Sr$_{3}$Ag$_{6}$Sn$_{3}$Se$_{4}$S$_{8}$ (No. 2) by ML-r2SCAN+rVV10 → conduction-band effective mass 0.260 m_e
C$_{3}$HO$_{6}$Tb (No. 62) by ML-r2SCAN+rVV10 → conduction-band effective mass 4.5 m_e
KAg$_{2}$ScCl$_{6}$ (No. 146) by ML-r2SCAN+rVV10 → conduction-band effective mass 4.9 m_e
Ba$_{4}$WIr$_{2}$O$_{10}$ (No. 36) by ML-DFT (r2SCAN) → conduction-band effective mass 3.1 m_e
Cs$_{3}$AsTe$_{3}$ (No. 15) by ML-r2SCAN+rVV10 → conduction-band effective mass 1.30 m_e
MgRh$_{2}$O$_{4}$ (No. 227) by ML-DFT (r2SCAN) → conduction-band effective mass 0.75 m_e
Ca$_{2}$MgTe$_{3}$ (No. 62) by ML-r2SCAN+rVV10 → conduction-band effective mass 0.47 m_e
RbLiBaTe$_{3}$ (No. 63) by ML-r2SCAN+rVV10 → conduction-band effective mass 0.43 m_e
SrIn$_{2}$S$_{2}$ (No. 141) by ML-r2SCAN+rVV10 → conduction-band effective mass 0.37 m_e
CaZn(SO$_{4}$)$_{2}$ (No. 147) by ML-DFT (r2SCAN) → conduction-band effective mass 0.56 m_e
LuBi$_{12}$Sc$_{11}$O$_{48}$ (No. 115) by ML-DFT (r2SCAN) → conduction-band effective mass 0.44 m_e
Sr5Ca3Mg2O10 (Pnma) by ML-r2SCAN, without spin-orbit coupling, over all directions → conduction-band effective mass 0.60 m_e